Output of a DFT surrogate for materials that may not exist (not calculations):

crystal	theory	remark	work of separation [J/m²]
dicalcium silicide (001) with a gold(100) overlayer	ML-r2SCAN+rVV10	this method failed a lab check	2.37
copper germanium selenide (010) with a scandium monogermanide (111) overlayer	ML-r2SCAN+rVV10	this method failed a lab check	1.46
Sm$_{2}$O$_{2}$Se(01-11) with a ScPt(110) overlayer	ML-r2SCAN+rVV10	this method failed a lab check	1.30
Zr$_{3}$Ge(110) with a pentamolybdenum trisilicide (110) overlayer	ML-r2SCAN+rVV10	this method failed a lab check	4.41
indium arsenide (110) with a Sr$_{4}$P$_{2}$O(110) overlayer	ML-r2SCAN+rVV10	this method failed a lab check	0.73
ScAlN$_{2}$(110) [wurtzite (10-10)] with a lanthanum oxyfluoride (100) overlayer	ML-r2SCAN+rVV10	this method failed a lab check	1.65
monoclinic gallium oxide (100) with a molybdenum diphosphide (010) overlayer	ML-r2SCAN+rVV10	this method failed a lab check	0.35
tin(100) with a ZrMo$_{2}$(111) overlayer	ML-r2SCAN+rVV10	this method failed a lab check	3.55
LaGa$_{2}$(0001) with a platinum diselenide (0001) overlayer	ML-r2SCAN+rVV10	this method failed a lab check	2.19
ScNi$_{2}$(100) with a bismuth oxychloride (001) overlayer	ML-r2SCAN+rVV10	this method failed a lab check	1.24
tetragonal barium titanate (100) with a Sr$_{2}$In$_{2}$O$_{5}$(100) overlayer	ML-r2SCAN+rVV10	this method failed a lab check	2.00
P-6m2 MoP(10-10) on Fm-3m CaSe(100)	ML-r2SCAN+rVV10	this method failed a lab check	0.54